Cu$_3$Zn$_9$Mg$_4$Ba$_{16}$ (space group Cm, no. 8); ML-r²SCAN; ω$_p$: 1.5 eV
Sc (space group P6$_3$/mmc, no. 194), Ga in dilute solid solution; ML-r²SCAN; impurity solution energy relative to its pure element: -1.3 eV
CoMo$_3$Ti$_4$ (space group Fm-3m, no. 225); ML-r²SCAN; K$_0$: 171 GPa
a-SiZrO$_x$N$_y$ (Si:Zr = 89:11, O:N = 91:9); ML-r2SCAN+rVV10 (remark: a learned potential made the glass); Young modulus: 79 GPa